A fitted model's guesses for materials that may not exist (not first-principles results)

Formula, Method, Remark, E_form [eV/atom]
"non-crystalline germanium-arsenic-phosphorus-tellurium (15 at.% Ge, 11 at.% As, 68 at.% P and 6 at.% Te)", ML-r2SCAN+rVV10, a learned potential made the glass, 0.07
"non-crystalline germanium-tellurium-selenium (19 at.% Ge, 55 at.% Te and 26 at.% Se)", ML-r2SCAN+rVV10, a learned potential made the glass, -0.01